Estimates for ideal, clean interfaces

Ca(001) in contact with Zr-terminated orthorhombic perovskite-type SrZrO3(010)
functional: ML-predicted r2SCAN+rVV10
remark: this method failed a lab check: a work of adhesion's change between two substrates
work of separation W_sep: 1.11 J/m2

film of Pnma Ir2Si(001) on P42/n Hf3Ge(110)
functional: ML-predicted r2SCAN+rVV10
work of separation W_sep: 5.77 J/m2

CoAl(110) in contact with TiAl-terminated antiperovskite-type Ti3AlN(001)
functional: ML-predicted r2SCAN+rVV10
remark: this method has passed no lab check, and failed one on pairs that react
work of separation W_sep: 3.47 J/m2

film of Cmc21 Mg2PN3(100) on Fm-3m LiH(100)
functional: ML-predicted r2SCAN+rVV10
work of separation W_sep: 0.6 J/m2